Surrogate-model predictions

According to ML-predicted r2SCAN+rVV10, a TmTl(110)/Ru$_{2}$Si(100) junction has a work per unit area to separate the interface into two free surfaces of 3.65 J/m^2.